Estimates, from a fitted model

The ML-estimated direct gap of AsGaS₃ (room temperature) is 3.91 electron volts.
One useful number: the scandium molybdenum nitride ScMoN₃ has an ML-estimated direct band-gap energy of 1.72 eV.